Surrogate-model predictions for materials that may not exist (not simulated directly).

[ML-r2SCAN+rVV10] F7GaS in P6_3mc: ΔHf = -2.23 eV atom⁻¹
[ML-r2SCAN+rVV10] CaNa2Se4Si in I-42m (remark: without LO-TO splitting): highest-frequency Γ mode without LO–TO splitting = 403 cm⁻¹
[ML-r2SCAN+rVV10] C5H7O2Tl in Iba2: electron band mass = 1.82 m_e
[ML-r²SCAN] MoO6Zr2(001) surface in P4_2/mnm: IP = 4.13 eV
[ML-r2SCAN+rVV10] As2BaMoO8(110) surface in C2/m: IP = 5.75 eV
[ML-r2SCAN+rVV10] CuZn(110) on MgF2(110) (rutile structure) (remark: this method failed a lab check): ideal work of separation (W_sep) = 0.48 J m-2
[ML-r²SCAN] crystalline NbPr on an amorphous HfSiO4 substrate, with 4.5 O/nm² at the interface (remark: a learned potential made the glass): unrelaxed work of separation = 2.41 J m-2
[ML-r²SCAN] Ca4NiO5(110) surface in I-4, from the bulk band edges: IP = 3.78 eV
[ML-r2SCAN+U] V4O9 in Cmmm (remark: without LO-TO splitting): highest-frequency Γ mode without LO–TO splitting = 961 cm⁻¹
[ML-r2SCAN+rVV10] a-W22.5Bi4O73.5 (remark: a learned potential made the glass): formation energy per atom = -2.17 eV atom⁻¹
[ML-r2SCAN+rVV10] a-ZrGeSi (atomic ratio Zr:Ge:Si = 52:31:17) (remark: a learned potential made the glass): mass density (ρ) = 6.15 g/cm³
[ML-r²SCAN] Fe4GaZn in F-43m: elastic shear modulus = 58 GPa
[ML-HSE] amorphous Si66Y20Sc14 oxynitride with 34% N (remark: a learned potential made the glass): predicted bandgap with tail states = 4.41 eV
[ML-r2SCAN with hybrid band edges] amorphous Y0.8Al0.2O1.5 deposited on GaN (remark: a learned potential made the glass; this method failed a lab check): CBO (Y0.8Al0.2O1.5 relative to GaN) = 1.60 eV
[ML-r²SCAN] KO2RbTl2 in Cm: effective mass of holes = 1.75 m_e
[ML-r²SCAN] Bi2Te6TlYb(105) surface in I-42m: electron work function = 5.06 eV
[ML-r²SCAN] Fe6Ge6W in P6/mmm, Vac(Ge)[0], Ge-rich: formation energy E_f = 0.87 eV
[ML-r²SCAN] GeP2Pd4 in P4_2/mnm: bulk modulus B0 = 154 GPa
[ML-r²SCAN] CoGaAl in R3m: plasma frequency = 4.31 eV
[ML-r²SCAN] SrPd2PtSn in P4/nmm: predicted Eg = 0.00 eV
[ML-r2SCANh] K4O8Ti2Zr in C2/m: ΔHf = -2.87 eV atom⁻¹
[ML-HSE06 + SOC] SiGe (Ge fraction 0.625)/SiGe (Ge fraction 0.0625) interface, pseudomorphic on Si(110) (remark: this method failed a lab check): VBO (Si0.375Ge0.625 relative to Si0.9375Ge0.0625) = 0.62 eV
[ML-r2SCAN+rVV10] 2L-Nb2GeI4 (remark: this method failed a lab check): interfacial work of separation = 0.251 J m-2
[ML-r2SCAN and PBEsol] OSm2Te2 in Pnma: electronic part of the relative permittivity (εel) = 8.9
[ML-r²SCAN] CaO4Sc2 in C2/m: average linear thermal expansion coefficient at 300 K = 9.7 ppm/K
[ML-r2SCAN with HSE06 band edges] ZrRuSi on AlN(0001) (remark: this method failed a lab check): n-type Schottky barrier height = 2.68 eV
[ML-r²SCAN] SiO2/HfO2 (amorphous, oxide dipole layer with Nd/Sc = 75/25) (remark: a learned potential made the glass; this method failed a lab check; the HfO2 is largely crystalline): threshold voltage shift ΔVth = -0.492 V
[ML-HSE] Ag6AsO8V in I-42m, Ag(As) (remark: further charges may be stable): E(0/1−) - E_VBM = 0.50 eV
[ML-r²SCAN] a-Si–La–O–N (34.2 at.% Si, 3 at.% La, 42.7 at.% O and 20.1 at.% N) (remark: a learned potential made the glass): predicted bandgap with tail states = 3.37 eV
[ML-r²SCAN] AsMg2P3Si2(001) surface in C2: surface energy = 0.97 J m-2
[ML-r²SCAN] GePt(10-11) surface in P6_3/mmc: surface energy = 1.09 J m-2
[an ML model of a dielectric-dependent hybrid + SOC] β-Al0.5In0.5GaO3/β-(In0.125Ga0.875)2O3 interface, pseudomorphic on β-Al0.5In0.25Ga1.25O3(−201) (remark: this method failed a lab check): CBO (β-In0.25Ga1.75O3 relative to β-Al0.5In0.5GaO3) = -0.17 eV